Values estimated by a neural network.

We ran ML-DFT-r2SCAN on Te-Si-Sb-Se glass (17 at.% Si, 14 at.% Sb and 9 at.% Se, balance Te) (remark: a learned potential made the glass) and found that its static dielectric constant is 19.1.

We ran ML-DFT-r2SCAN on YAlTaON glass (13.9 at.% Y, 13.5 at.% Al, 13.5 at.% Ta, 28.4 at.% O and 30.8 at.% N) (remark: a learned potential made the glass) and found that its static dielectric constant is 18.8.